Crystal, Method, n-SBH [eV]
TiN(001)/B-type pentoxide-type Nb2O5(110) interface, ML-r2SCAN+rVV10 with HSE06 band edges, 0.55
Ir(111)/orthorhombic perovskite-type SrHfO3(001) interface, ML-r2SCAN+rVV10 with HSE06 band edges, 2.63
CuAu(101)/Ca-terminated orthorhombic perovskite-type CaTiO3(010) interface, ML-r2SCAN+rVV10 with HSE06 band edges, 1.47
Cd(0001)/ZrO2(001) (baddeleyite type) interface, ML-r2SCAN+rVV10 with HSE06 band edges, 0.91
Pd(111) on SiC(11−20) (4H structure), ML-r2SCAN+rVV10 with HSE06 band edges, 1.77
Cu3Au(111)/TiO2(100) (rutile type) interface, ML-r2SCAN+rVV10 with HSE06 band edges, 0.29
In(101)/rutile-type MgF2(110) interface, ML-r2SCAN+rVV10 with HSE06 band edges, 2.33
Os(0001)/rock salt-type KCl(001) interface, ML-r2SCAN+rVV10 with HSE06 band edges, 3.30
TiAl(101)/rutile-type ZnF2(110) interface, ML-r2SCAN+rVV10 with HSE06 band edges, 1.19
Ca(111)/rhombohedral perovskite-type LaAlO3(11−20) interface, ML-r2SCAN+rVV10 with HSE06 band edges, 0.75
Tl(0001) on MgF2(110) (rutile structure), ML-r2SCAN+rVV10 with HSE06 band edges, 2.09
Na(110)/In2O3(0001) (corundum type) interface, ML-r2SCAN+rVV10 with HSE06 band edges, -0.74
Sn(100)/monoclinic tungsten trioxide-type WO3(001) interface, ML-r2SCAN+rVV10 with HSE06 band edges, 0.21
Cr(110) on CdF2(111) (fluorite structure), ML-r2SCAN+rVV10 with HSE06 band edges, 0.17
V(110) on HfSiO4(100) (zircon structure), ML-r2SCAN+rVV10 with HSE06 band edges, 2.39
RuAl(110)/wolframite-type MgWO4(−111) interface, ML-r2SCAN+rVV10 with HSE06 band edges, 0.91
In(101) on AlF3(01−12) (rhombohedral trifluoride structure), ML-r2SCAN+rVV10 with HSE06 band edges, 1.40
CuAu(101) on BiOCl(001) (matlockite structure), ML-r2SCAN+rVV10 with HSE06 band edges, 0.08
Co(0001)/paratellurite-type TeO2(100) interface, ML-r2SCAN+rVV10 with HSE06 band edges, 1.98
Ag(111)/cubic perovskite-type KMgF3(110) interface, ML-r2SCAN+rVV10 with HSE06 band edges, 3.50
Pb(001)/TiO2(101) (anatase type) interface, ML-r2SCAN+rVV10 with HSE06 band edges, 0.18
Bi(0001)/ZrO2(−111) (baddeleyite type) interface, ML-r2SCAN+rVV10 with HSE06 band edges, 1.51
Pb(001)/scheelite-type LiYF4(112) interface, ML-r2SCAN+rVV10 with HSE06 band edges, 3.77
TiAl(101)/rock salt-type LiCl(110) interface, ML-r2SCAN+rVV10 with HSE06 band edges, 2.96